Surrogate-model predictions

crystal; functional; remark; work of separation [J/m²]
tetragonal NbAs(001) on orthorhombic NiSi(111); surrogate r²SCAN+rVV10; -; 4.39
TiN(001)/Si-ended Ti3SiC2(0001) interface; surrogate r²SCAN+rVV10; this method has passed no lab check, and failed one on pairs that react; 1.8
P63/mmc Ta2AlC(0001) on F-43m CdSe(110); surrogate r²SCAN+rVV10; this method failed a lab check: work of separation; 2.28
P-3m1 SrZn2As2(10-11) on Pnma Ca2GeO4(100); surrogate r²SCAN+rVV10; -; 0.78
P63/mmc Mg(0001) on Pm-3m ZrRh3(111); surrogate r²SCAN+rVV10; -; 2.91
L10 MnPt(101) on TiSi2(001) [Fddd]; surrogate r²SCAN+rVV10; -; 3.72
In(101) on ScN(001) (rock salt structure); surrogate r²SCAN+rVV10; this method failed its lab check; 0.86
tetragonal InBi(001) on tetragonal Nb21S8(100); surrogate r²SCAN+rVV10; -; 1.68